Surrogate-model predictions

Compound  Space group  Case  Theory  Remark  Result
monoclinic HfO2  -  nearest-neighbor pair of a Mn interstitial and Al in place of one Hf atom  ML-predicted HSE06  shallow levels aren't counted  0/-1 thermodynamic level (from VBM) 3.94 eV
HfSiO4  I41/amd  complex of In on the Hf site and substitutional Sc on the Si sublattice  surrogate HSE06  shallow levels aren't counted  transition level above valence band (+1/0) 0.37 eV